Compound  Space group  System  Method  Remark  Result
K3PrBi2Te6  C2/m, no. 12  at 300 K  ML-r2SCAN+rVV10  -  isochoric volumetric heat capacity 1.11 MJ/(m³ K)
As6H6CuN2O4  C2/c, no. 15  -  ML-r2SCAN+rVV10  -  separation of the two highest valence bands in the VBM spin channel 0.021 eV
Sr2(ZnO4)I  P2/c  -  ML-r2SCAN + spin-orbit coupling  -  valence-band spin splitting 0.00 meV
ScNa2FeC  P-62m, no. 189  -  ML-DFT (r2SCAN)  -  Poisson coefficient 0.270
BaGaCu3  I4mm, no. 107  -  ML-DFT (r2SCAN)  -  imaginary dielectric function ε_2 (interband only) at 1.25 eV 29.4
Pd2CuNi3  P-3m1, no. 164  -  ML-DFT (r2SCAN)  -  volume-normalized absorption cross section of a small nanosphere in water (700–1350 nm) 3.31 μm²/μm³
Ga4Co11Ni6Rh3  I-43m, no. 217  -  ML-DFT (r2SCAN)  -  elastic stiffness C44 104.3 GPa
Ca6Tl2Ag5NF3  Cmcm  -  ML-DFT (r2SCAN)  -  volume-normalized absorption cross section of a small nanosphere in water (700–1350 nm) 6.66 μm²/μm³
Zr2Ta10V3N9  P-3m1, no. 164  -  ML-DFT (r2SCAN)  -  elastic anisotropy (universal index) 0.159
Ti6GaCo  I4/mmm, no. 139  -  ML-DFT (r2SCAN)  -  resistivity–mean free path product (ρλ) 20.7 ×10⁻¹⁶ Ω m²
W5H8N2O3  P-3, no. 147  -  ML-r2SCAN+rVV10  -  predicted band gap volume deformation potential 0.62 eV
potassium tellurite  P-3, no. 147  substitutional nitrogen on the tellurium site  ML-r2SCAN with HSE06 band edges  further charges may be stable  acceptor level (0/-) below E_c 2.30 eV